Estimated by a model fitted to DFT

{"formula": "tungsten disulfide (WS2)", "sg": "P6_3/mmc", "case": "interstitial antimony (Sb_i) diffusion, bulk 2H, singly positive", "xc": "ML-predicted r²SCAN", "migration barrier [eV]": 0.94}
{"formula": "ferroelectric orthorhombic hafnium oxide", "case": "defect pair of fluorine on the oxygen site and calcium on the hafnium site (F_O–Ca_Hf)", "xc": "surrogate HSE06", "remark": "shallow levels aren't counted", "(+/-) thermodynamic transition level above the valence band edge [eV]": 0.99}
{"formula": "cubic BAs", "sg": "F-43m", "case": "Zr on B's site next to a vacancy of As", "xc": "ML-HSE06", "binding energy Eb (Zr_B^• + V_As^× ⇌ (Zr_B-V_As)^•, positive if bound) [eV]": 1.92}
{"formula": "anatase (titanium dioxide)", "case": "defect pair of gallium on the titanium site and boron on the titanium site (Ga_Ti–B_Ti)", "xc": "ML-estimated HSE06", "binding energy Eb (neutral pair from neutral constituents, positive if bound) [eV]": 0.88}
{"formula": "gallium nitride (GaN)", "case": "defect pair of the lithium interstitial and yttrium on the gallium site (Li_i–Y_Ga)", "xc": "ML-HSE06", "binding energy Eb (neutral pair from neutral constituents, positive if bound) [eV]": 0.11}
{"formula": "cubic diamond (carbon)", "case": "defect pair of substitutional tin and substitutional molybdenum (Sn_C–Mo_C)", "xc": "estimated HSE06", "remark": "shallow levels aren't counted", "(2+/+) thermodynamic transition level above the valence band edge [eV]": 2.03}
{"formula": "beta-Ga2O3", "sg": "C2/m", "case": "La on Ga's site next to Zn on Ga's site", "xc": "ML-HSE06", "binding energy Eb (La_Ga^× + Zn_Ga^× ⇌ (La_Ga-Zn_Ga)^×, positive if bound) [eV]": 0.33}
{"formula": "monoclinic zirconia", "case": "defect pair of the nickel interstitial and zinc on the zirconium site (Ni_i–Zn_Zr)", "xc": "surrogate HSE06", "remark": "shallow levels aren't counted", "(2+/+) thermodynamic transition level above the valence band edge [eV]": 0.65}
{"formula": "gallium arsenide (GaAs)", "case": "defect pair of magnesium on the gallium site and chlorine on the arsenic site (Mg_Ga–Cl_As)", "xc": "ML-predicted HSE06", "binding energy Eb (EF = Ev + Eg/2, positive if bound) [eV]": 1.21}
{"formula": "indium phosphide (InP)", "case": "defect pair of sodium on the indium site and magnesium on the indium site (Na_In–Mg_In)", "xc": "estimated HSE06", "binding energy Eb (Mg_In′ + Na_In^× ⇌ (Mg_In-Na_In)′, positive if bound) [eV]": 0.22}
{"formula": "SiC", "sg": "F-43m", "case": "Mn migration by the vacancy mechanism, 3C, on C's site, paired with a vacancy of C, charge +2", "xc": "estimated r²SCAN", "migration barrier [eV]": 5.9}
{"formula": "sapphire (alumina)", "case": "defect pair of tungsten on the aluminum site and hafnium on the aluminum site (W_Al–Hf_Al)", "xc": "ML-estimated HSE06", "binding energy Eb (Hf_Al^× + W_Al′′ ⇌ (Hf_Al-W_Al)′′, positive if bound) [eV]": 2.02}
{"formula": "cuprous oxide (Cu2O)", "sg": "Pn-3m", "case": "interstitial tungsten (W_i) diffusion, cuprite, net charge +4", "xc": "ML-r²SCAN", "migration barrier [eV]": 1.43}
{"formula": "C-type yttrium oxide", "case": "defect pair of the yttrium vacancy and gallium on the yttrium site (V_Y–Ga_Y)", "xc": "estimated HSE06", "binding energy Eb (Ga_Y^× + V_Y^• ⇌ (Ga_Y-V_Y)^•, positive if bound) [eV]": 1.06}
{"formula": "tin dioxide (SnO2)", "sg": "P4_2/mnm", "case": "interstitial gallium (Ga_i) diffusion, rutile, singly positive", "xc": "estimated HSE06", "migration barrier [eV]": 0.53}
{"formula": "aluminum nitride (AlN)", "case": "defect pair of the hydrogen interstitial and carbon on the aluminum site (H_i–C_Al)", "xc": "ML-predicted HSE06", "binding energy Eb (C_Al^• + H_i^• ⇌ (C_Al-H_i)^••, positive if bound) [eV]": 1.14}
{"formula": "zinc-blende SiGe", "sg": "F-43m", "case": "defect pair of the manganese interstitial and carbon on the silicon site (Mn_i–C_Si), an ordered alloy", "xc": "surrogate HSE06", "binding energy Eb (p-type limit, EF = Ev, positive if bound) [eV]": 0.25}
{"formula": "scandium oxide (Sc2O3)", "sg": "Ia-3", "case": "interstitial sulfur (S_i) diffusion, bixbyite, doubly positive", "xc": "ML-predicted HSE06", "migration barrier [eV]": 1.65}
{"formula": "diamond cubic Si", "sg": "Fd-3m", "case": "F on Si's site next to interstitial Li", "xc": "ML-predicted HSE06", "remark": "shallow levels aren't counted", "(2+/+) thermodynamic transition level above the valence band edge [eV]": 0.32}
{"formula": "β-silicon nitride", "sg": "P6_3/m", "case": "defect pair of antisite silicon on the nitrogen sublattice and gallium on the silicon site (Si_N–Ga_Si)", "xc": "ML-predicted HSE06", "remark": "shallow levels aren't counted", "(4+/3+) thermodynamic transition level above the valence band edge [eV]": 0.27}
{"formula": "bixbyite indium oxide", "case": "defect pair of the vanadium interstitial and phosphorus on the indium site", "xc": "estimated HSE06", "binding energy Eb (n-type limit, EF = Ec, positive if bound) [eV]": 0.62}
{"formula": "α-quartz SiO2", "sg": "P3221", "case": "Br on O's site next to interstitial Be", "xc": "surrogate HSE06", "remark": "shallow levels aren't counted", "(+/-) thermodynamic transition level above the valence band edge [eV]": 6.39}
{"formula": "cadmium telluride (CdTe)", "case": "defect pair of the beryllium interstitial and lanthanum on the cadmium site (Be_i–La_Cd)", "xc": "ML-estimated HSE06", "binding energy Eb (n-type limit, EF = Ec, positive if bound) [eV]": 0.23}
{"formula": "HZO (HfZrO4)", "sg": "Pc", "case": "defect pair of silicon on the hafnium site and lutetium on the zirconium site (Si_Hf–Lu_Zr), an ordered alloy", "xc": "ML-estimated HSE06", "remark": "shallow levels aren't counted", "(0/-) thermodynamic transition level above the valence band edge [eV]": 1.11}